Surrogate-model predictions

With estimated HSE06, we obtain for a barium atom occupying an aluminum lattice site paired with a manganese atom occupying an aluminum lattice site in sapphire (alumina) a pair binding energy for Ba_Al⁺¹ + Mn_Al⁺² → (Ba_Al-Mn_Al)⁺³ (energy released on pairing) of 0.08 eV.
Calculations on a fluorine atom occupying an oxygen lattice site paired with a niobium atom occupying a hafnium lattice site in monoclinic hafnium oxide with estimated HSE06 yield a pair binding energy for F_O⁺¹ + Nb_Hf⁻¹ → (F_O-Nb_Hf)⁰ (energy released on pairing) of 0.44 eV.
Calculations on a substitutional zinc atom paired with interstitial hydrogen in cubic C (carbon) in Fd-3m with surrogate HSE06 yield a pair binding energy for EF at the VBM (energy released on pairing) of 1.73 eV.
Calculations on interstitial chromium paired with interstitial chromium in low quartz (silica) with surrogate HSE06 yield a pair binding energy for EF at the CBM (energy released on pairing) of 0.74 eV.